Learned estimates of DFT results for materials that may not exist.

Fe2 Pd8 Ta1 in C2/m, #12; ML-r2SCAN meta-GGA; intraband plasma frequency 3.00 eV
Cr3 Dy2 Ge4(0 0 1) surface in P2₁/c, #14; ML-r2SCAN meta-GGA; work function 3.62 eV
Ag4 Au6 Cu8 Pd2 Sc3 Y1 in Imm2, #44; ML-DFT (PBEsol); bulk resistivity at room temperature 16.3 μΩ-cm
GaP₀.₁₂₅As₀.₈₇₅/Ge heterojunction (substrate: GaAs₀.₈₁₂₅Sb₀.₁₈₇₅(001)); ML-HSE06 + spin-orbit coupling (remark: this method failed a lab check); hole barrier from GaAs₀.₈₇₅P₀.₁₂₅ into Ge -0.55 eV
amorphous In82Si10Sn8 oxide; ML-r²SCAN+rVV10 (remark: a learned potential made the glass); formation energy per atom -1.91 eV/atom
Cu1 F4 Pb1(1 0 0) surface in I4/mcm, #140, from the bulk band edges; ML-HSE06 hybrid DFT; E_vac − E_VBM 8.32 eV
amorphous Si–Ca–O–N (29 at.% Si, 12.4 at.% Ca, 35.2 at.% O and 23.4 at.% N); ML-r2SCAN meta-GGA (remark: a learned potential made the glass); dielectric constant κ (static) 9.0
Co3 Sc2 Ta1(0 1 0) surface in Cmmm, #65; ML-r2SCAN meta-GGA; surface energy per unit area 2.01 J m-2
Ce2AlAgGe2 in R-3m, Ge and Ag on each other's sites, charge: 0; ML-r2SCAN meta-GGA; defect formation energy E_form of a closely spaced antisite pair 0.48 eV
Ti2Ta2Sb in R-3m, (01-15) surface; ML-r2SCAN meta-GGA; work function 4.17 eV
As20 Ni9 Pd6 Zn5 in R3m, #160; ML-HSE06 hybrid DFT; estimated band gap 0.00 eV
amorphous Si–B–O–N (25.6 at.% Si, 15.7 at.% B, 26.4 at.% O and 32.3 at.% N); ML-r²SCAN+rVV10 (remark: a learned potential made the glass); formation energy per atom -1.72 eV/atom